At the ML-r²SCAN+rVV10 level, Ni2KTe2 in No. 139 shows an E_form of -0.4 eV/atom.

According to ML-DFT (r2SCAN), CuMgInTe3 in I-42d has an estimated energy gap of 1.0 eV.

At the ML-DFT (r2SCAN) level, the (100) surface of La3Ga2Se7 in P21 shows an IP of 5.1 eV.

According to ML-r²SCAN with HSE06 band edges, Y5Ge3 on O-terminated diamond(110) (remark: this method failed a lab check) has an electron injection barrier of 3.4 eV.

According to ML-r²SCAN+U, MoTiLa2O6 in No. 38 has a me* of 2.0 m_0.

At the ML-DFT (r2SCAN) level, ThNa4S4 in No. 2 shows a rigidity modulus of 18 GPa.

According to ML-r²SCAN with HSE06 band edges, antisite selenium on the magnesium sublattice (Se_Mg) in MgSe in No. 194 (optimal growth conditions for forming the defect) (remark: further charges may be stable) has a defect formation energy at mid-gap of 1.8 eV.

At the ML-DFT (r2SCAN) level, MoCaRa2O6 in No. 225 shows a me* of 1.0 m_0.

At the ML model of the study of adsorption in HSE06 (starting from r²SCAN's structures) level, the (11-26) TaUC2 surface in No. 166 shows an E_ads of CO (HSE06) of -1.8 eV.

At the ML-DFT (r2SCAN) level, the interface between crystalline InMo and ZrO2, interfacial oxygen 7 nm⁻² (remark: a learned potential made the glass; this method failed a lab check) shows an effective work function of the metal on the dielectric of 4.5 eV.

According to ML-DFT (r2SCAN), BiCa2SrN3 in No. 65 has an E_form of -0.7 eV/atom.

At the ML-r²SCAN+rVV10 level, amorphous Zn56Hf25In15Te4 oxide (remark: a learned potential made the glass) shows an energy of formation from the elements of -2.3 eV/atom.

At the ML-r²SCAN, quasi-harmonic to first order level, V2Ca4O9 in No. 165 shows an αV/3 at 300 K (r2SCAN) of 12 ×10⁻⁶ K⁻¹.

At the ML-DFT (r2SCAN) level, Cu3Co in No. 65 shows a Drude plasma energy ħΩ_p of 6.3 eV.

According to ML-DFT-PBEsol, CuV2Si in No. 123 has an E_form of -0.3 eV/atom.

According to ML-r²SCAN with HSE06's shift, melt-quenched amorphous 55.1Ta2O5·23.4La2O3·8.4Nb2O5·13.1HfO2 (remark: a learned potential made the glass; this method failed a lab check) has an estimated Tauc-plot optical bandgap of 4.7 eV.

At the ML-DFT (r2SCAN) level, Nd5Ge3N in P63/mcm shows an E_form of -1.1 eV/atom.

At the ML-DFT (r2SCAN) level, the (110) ThNaLuS4 surface in No. 91 shows an IP of 5.6 eV.

At the ML-DFT (r2SCAN) level, the (010) surface of SrMnSb3 in Pbcm shows a WF of 3.9 eV.

According to ML-r²SCAN with HSE06 band edges, TaRh3/GaSb(110) (remark: this method failed a lab check) has an electron injection barrier of 0.4 eV.

At the ML-r²SCAN+rVV10 level, TiHf3Y3LaSb4 in No. 12 shows a K0 of 84 GPa.

According to ML-r²SCAN with HSE06's shift, melt-quenched amorphous 61.2BaO·14.7Lu2O3·21.2TiO2·2.9Sc2O3 (remark: a learned potential made the glass; this method failed a lab check) has an estimated Tauc-plot optical bandgap of 4.5 eV.

According to ML-r²SCAN with hybrid band edges, amorphous Hf0.9Sr0.1O1.63P0.18 on 4H-SiC (remark: a learned potential made the glass; this method failed a lab check) has a conduction band offset (CBO, Hf0.9Sr0.1O1.63P0.18 minus 4H-SiC) of 0.9 eV.

At the ML-DFT (r2SCAN) level, the (210) Na2Se2O7 surface in No. 62 shows a surface energy σ of 0.2 J m⁻².

At the ML-HSE06 with spin–orbit coupling level, the In0.25Al0.75As–In0.8125Ga0.1875As0.625P0.375 heterointerface on In0.625Al0.375As(001) (remark: this method failed a lab check) shows a conduction band discontinuity ΔEc (positive if higher in In0.8125Ga0.1875As0.625P0.375) of -0.8 eV.

According to ML-r²SCAN+U, the (10-1) MgCuY2O5 surface in No. 13 has an IP of 5.1 eV.

According to ML-DFT (r2SCAN), the (114) Os7U4Si6 surface in No. 139 has a surface energy σ of 2.1 J m⁻².

According to ML-r²SCAN+rVV10, from the Fermi surface, Sc5NS4 in Immm has a ⟨ωp⟩ of 5.0 eV.

At the ML-DFT (r2SCAN) level, melt-quenched amorphous 67.5SiO2·16.6Ga2O3·15.9Li2O (remark: a learned potential made the glass) shows a static relative permittivity of 6.4.

According to ML-hybrid DFT (HSE06), Mn2Ti3NbP6O24 in No. 146 has an estimated energy gap of 1.6 eV.

At the ML-r²SCAN+U level, Ce3CBr5 in P-1 shows a hole effective mass mh* of 8 m_0.

According to ML-r²SCAN+rVV10, the Ge–Zr antisite pair in ZrGeTe4 in No. 36 (charge: 0) has a site-exchange energy for two neighboring atoms of 1.1 eV.